Approximate values from a learned model for known or invented materials (not first-principles results).

ML-r2SCAN meta-GGA run on Rb2CdO2 (P2/c, monoclinic) finished: refractive index = 1.84
ML-HSE06 hybrid DFT run on MgBe2F6 (C2/c, monoclinic) finished: refractive index = 1.360
ML-HSE06 hybrid DFT run on Al6Fe4Mo5O30 (Amm2, orthorhombic) finished: refractive index = 1.93
ML-r2SCAN, of the electrons alone, at long wavelengths run on Sr2ScPO6 (P2_1/c, monoclinic) finished: refractive index = 1.95
ML-r2SCAN+rVV10 and PBEsol+U run on Si(SeCN)2 (C2/m) finished: refractive index = 2.21
ML-r2SCAN meta-GGA run on K2Li2GeS4 (P2/c, monoclinic) finished: refractive index = 1.93
ML-HSE06 hybrid DFT run on AgNO3 (R3m) finished: refractive index = 1.72
ML-r2SCANh, of the electrons alone, at long wavelengths run on CdTi2O5 (P-1, triclinic) finished: refractive index = 2.19
ML-r2SCAN and r2SCAN+rVV10 run on BeCl2 (I-42d, tetragonal) finished: refractive index = 1.654
ML-r2SCAN and r2SCAN+rVV10 run on Cd3TeSe2 (I-4m2, tetragonal) finished: refractive index = 2.64
ML-r2SCAN meta-GGA run on KNaSn2Te5 (P2_1, monoclinic) finished: refractive index = 2.93
ML-HSE06 hybrid DFT run on La12TeSeO24 (P3m1, trigonal) finished: refractive index = 1.99